Estimated by a model fitted to DFT

tetragonal TiAl (110)/rhombohedral NaTmS2 (10-14) stack; ML-estimated r2SCAN+rVV10 (remark: this method failed a lab check: work of separation); work per unit area to separate the interface into two free surfaces: 1.47 J m-2